Estimated by a model fitted to DFT

We ran surrogate r2SCAN on Fe migration by the interstitial mechanism in Al2O3 (C2/m) (θ-phase, charge 0) and found that its energy barrier for diffusion (excluding formation) is 0.2 eV.
We ran ML-estimated HSE06 on interstitially diffusing Y carrying total charge +1 in ZnSe (zinc-blende) and found that its migration energy is 1.23 eV.